Surrogate-model predictions

Q: What does ML-HSE06 give for the first-neighbour pair formed by interstitial N and Si at a site normally held by Al in α-Al2O3 (remark: shallow levels aren't counted)?
A: The +3/+2 ionization level above the VBM is 1.04 eV.

Task: estimate the ML-HSE06 result for a complex of Fe at a C site and P on the Si site in 4H-SiC (remark: shallow levels aren't counted).
Answer: transition level above valence band (+2/+1) 0.63 eV

Task: estimate the ML-estimated HSE06 result for a molybdenum atom occupying a gallium site beside boron in place of one gallium atom in β-Ga2O3 in C2/m (remark: shallow levels aren't counted).
Answer: position of the +3/+2 level above the VBM 1.48 eV

Q: What does ML-estimated HSE06 give for the F interstitial and substitutional I on the O site side by side in bixbyite In2O3 (remark: shallow levels aren't counted)?
A: The ε(+2/0) above the valence band maximum is 1.05 eV.

Q: What does ML-predicted HSE06 give for copper in place of one magnesium atom paired with strontium on the magnesium site in MgO in Fm-3m (remark: shallow levels aren't counted)?
A: The E(+1/0) − E_VBM is 1.21 eV.

Task: estimate the ML-HSE06 result for Mn occupying one Ga site in the first coordination shell of substitutional Re on the Ga site in alpha-GaN (remark: shallow levels aren't counted).
Answer: +2/+1 level relative to the VBM 1.1 eV

Task: estimate the surrogate HSE06 result for Mn on the Al sublattice immediately neighbouring a single Ni interstitial in wurtzite AlN (remark: shallow levels aren't counted).
Answer: (+1/0) level measured from the valence band maximum 1.88 eV

Task: estimate the surrogate HSE06 result for substitutional Ta on the Si site and a single F atom replacing O side by side in zircon-type HfSiO4 (remark: shallow levels aren't counted).
Answer: transition level above valence band (0/-1) 5.84 eV

Q: What does surrogate HSE06 give for a vacancy left by a missing Hf atom and a single K interstitial side by side in HfZrO4 in Pc (an ordered alloy) (remark: shallow levels aren't counted)?
A: The transition level above valence band (0/-1) is 1.51 eV.

Task: estimate the surrogate HSE06 result for the nearest-neighbour pair of substitutional Zr on the B site and Mg at a site normally held by B in h-BN in P63/mmc (remark: shallow levels aren't counted).
Answer: transition level above valence band (+1/0) 1.4 eV

Task: estimate the estimated HSE06 result for a complex of a Be atom at an interstitial site and a Cr_i interstitial in hexagonal GeO2 (remark: shallow levels aren't counted).
Answer: transition level above valence band (+4/+3) 2.13 eV

Q: What does ML-HSE06 give for the first-neighbour pair formed by an interstitial Co atom and one Y atom in place of a host Zr atom in monoclinic ZrO2 in P21/c (remark: shallow levels aren't counted)?
A: The transition level for -1/-2 relative to the VBM is 5.01 eV.

Q: What does ML-HSE06 give for the nearest-neighbour pair of I substituting for O and one Ta atom in place of a host Hf atom in monoclinic HfO2 in P21/c (remark: shallow levels aren't counted)?
A: The energy of the +2/+1 transition above the valence band top is 4.04 eV.

Task: estimate the ML-estimated HSE06 result for a nearest-neighbor pair of a Co_i interstitial and Ti replacing a Mo atom in bulk 2H-MoS2 (remark: shallow levels aren't counted).
Answer: transition level above valence band (0/-1) 0.22 eV

Q: What does ML-estimated HSE06 give for a complex of Be on the Si sublattice and the C_Si substitutional defect at nearest-neighbour separation in α-quartz SiO2 (remark: shallow levels aren't counted)?
A: The -1/-2 level relative to the VBM is 3.59 eV.

Task: estimate the estimated HSE06 result for Cu on the B site beside B at an As site in cubic BAs in F-43m (remark: shallow levels aren't counted).
Answer: location of ε(+1/0) above the valence band edge 0.09 eV

Task: estimate the ML-HSE06 result for substitutional antimony on the zinc sublattice paired with yttrium in place of one gallium atom in InGaZnO4 in P2/m (an ordered alloy) (remark: shallow levels aren't counted).
Answer: thermodynamic charge transition level (+2/+1) from the valence band 2.08 eV

Q: What does estimated HSE06 give for the Si_W-Ta_W complex in 2H-WSe2 in P63/mmc (remark: shallow levels aren't counted)?
A: The E(-2/-3) − E_VBM is 1.24 eV.

Task: estimate the ML-estimated HSE06 result for the O-on-P substitution and In occupying one Ga site side by side in zinc-blende GaP in F-43m (remark: shallow levels aren't counted).
Answer: transition level above valence band (+1/-1) 1.3 eV

Q: What does ML-HSE06 give for S on Si's site next to Sn on Ge's site in SiGe, ordered as zinc blende (the real alloy is random) (remark: shallow levels aren't counted)?
A: The transition level above valence band (+1/0) is 0.71 eV.

Q: What does surrogate HSE06 give for the 1NN complex of a vacancy on the Ti sublattice with an empty Ti lattice site in rutile TiO2 in P42/mnm (remark: shallow levels aren't counted)?
A: The ε(0/-4) referenced to the valence band edge is 1.11 eV.

Task: estimate the surrogate HSE06 result for the Ni_La-Mn_i pair in hexagonal La2O3 (remark: shallow levels aren't counted).
Answer: transition level for +1/0 relative to the VBM 2.86 eV

Task: estimate the ML-predicted HSE06 result for Ga on Sn's site next to Mg on Sn's site in rutile SnO2 in P42/mnm (remark: shallow levels aren't counted).
Answer: ε(0/-1) above the valence band maximum 1.02 eV

Q: What does ML-estimated HSE06 give for an arsenic atom occupying a carbon site paired with tellurium at a carbon site in C in Fd-3m (remark: shallow levels aren't counted)?
A: The position of the +1/0 level above the VBM is 3.67 eV.